Rough figures, taken from calculations and perturbed at random.

With the approximate DFT (r2SCAN) functional, the free energy of segregation to grain boundaries for F dissolved in Ti at 900 K works out to about -0.16 eV.
[approximate hybrid DFT (HSE06)] The energy relative to the main interface site (in place of Ge, in the second atomic layer of Si0.5Ge0.5) for an interfacial Bi_Ge or Bi_Si defect in the Si<sub>0.5</sub>Ge<sub>0.5</sub>/Si(001) heterostructure (1.69·10¹⁴ at./cm²) (remark: the alloy is an ordered stand-in) is about 0.1 eV.
For the aluminum-magnesium pair (Al<sub>Ti</sub>–Mg<sub>Ti</sub>) in rutile TiO<sub>2</sub> (remark: sensitive to the host's soft mode), the approximate hybrid DFT (HSE06) binding energy (positive if they attract) (between neutral defects) is about 0.3 eV.
With exchange and correlation described by approximate DFT (r2SCAN), the free energy of segregation to grain boundaries for Ge dissolved in Ti at 850 K is -0.1 eV.
The approximate DFT (r2SCAN) number for the migration barrier (in all three dimensions) of Cu<sub>i</sub> diffusion in AlAs (F-43m, zinc-blende, 1+ charge state) is 0.50 eV.
As for the boron-platinum pair (B<sub>Si</sub>–Pt<sub>Si</sub>) in diamond cubic Si, the transition level above valence band (+1/0) with approximate DFT (r2SCAN) comes out at about 0.72 eV.
The approximate HSE06 + SOC number for the electron barrier from the first layer into the second of Ge<sub>0.21875</sub>Si<sub>0.78125</sub>/Ge<sub>0.0625</sub>Si<sub>0.9375</sub>, (001) orientation, at the in-plane lattice constant of Si is about 0.0 eV.
Within the approximate hybrid DFT (HSE06) approximation, the binding energy (positive if they attract) (between neutral defects) for the carbon-lanthanum pair (C<sub>O</sub>–La<sub>Zr</sub>) in ordered Hf<sub>0.5</sub>Zr<sub>0.5</sub>O<sub>2</sub> (Pc, chemically ordered alloy) takes the value 2.7 eV.
Method: approximate r²SCAN+rVV10 with HSE06 band edges; property: hole barrier; structure: a monoclinic CuAl (11-2) contact to half-Heusler YNiSb (110) (remark: this method failed a lab check: a barrier's change between two metals on one substrate); value: 0.16 eV.
With exchange and correlation described by approximate hybrid DFT (HSE06), the migration barrier (along [1 0 0]) for N<sub>i</sub> diffusion in ordered Hf<sub>0.5</sub>Zr<sub>0.5</sub>O<sub>2</sub> (Pc, ordered ferroelectric, 3- charge state) is 1.2 eV.
The predicted transition level below conduction band (0/-1) for a vacancy of Ga next to interstitial F in wurtzite GaN (P63mc) (remark: v_Ga–F_i(0) can rearrange into a lower defect; v_Ga–F_i can rearrange into a lower defect), using approximate hybrid DFT (HSE06), is 1.8 eV.
Density functional theory with approximate DFT (r2SCAN) puts the energy relative to the main interface site (in place of Ge, in the second atomic layer of Ge) for Zn in place of Ge or Si at the interface of Si0.5Ge0.5 on Ge(001) (1.55×10¹⁴ per cm²) (remark: the alloy is an ordered stand-in) at 0.0 eV.
